Machine-learning estimates for known or invented materials (not calculations):

According to ML-DFT-HSE06, MgInF5 [Immm] has an estimated band gap of 7.1 eV.

At the ML-GW (G0W0 from HSE06) level, Tl2PbS5 [I4/mcm] shows an estimated band gap of 0.9 eV.

At the ML-DFT-HSE06 level, SrGaO(InO3) [Ccc2] shows an estimated band gap of 3.8 eV.

According to ML-DFT-HSE06, Sn3O2Br2 [C2/m] has an estimated band gap of 2.0 eV.

At the ML-DFT-HSE06 level, Li3GaP2 [Ibam] shows an estimated band gap of 1.5 eV.

According to ML-HSE06+D3, Zn9O8(OH)F [P21] has an estimated band gap of 2.8 eV.

According to ML-DFT-HSE06, HoPSe4 [P-1] (remark: 4f levels left out) has an estimated band gap of 2.0 eV.

According to ML-DFT-HSE06, C8H20N14Ni [P-1] has an estimated band gap of 3.8 eV.

At the ML-DFT-HSE06 level, BeAl15Hf7AsO40 [P1] shows an estimated band gap of 5.7 eV.

According to ML-DD-r2SCANH with spin-orbit coupling, NbO(PO4) [P4/n] has an estimated band gap of 6.0 eV.

At the ML-DFT-HSE06 level, SrHfCl6 [C2/m] shows an estimated band gap of 5.2 eV.

According to ML-DFT-HSE06, SrEr2Te4 [Imm2] (remark: 4f levels left out) has an estimated band gap of 1.2 eV.

At the ML-DFT-HSE06 level, YAgTeS [Cmm2] shows an estimated band gap of 1.5 eV.

According to ML-DD-r2SCANH with spin-orbit coupling, InLa(CN2)2 [P21/m] has an estimated band gap of 3.5 eV.

At the ML-DFT-HSE06 level, Zr6In18Pt47Au3 [Fmm2] shows an estimated band gap of 0.0 eV.

At the ML-HSEsol level, disulfur difluoride [C2] shows an estimated band gap of 3.7 eV.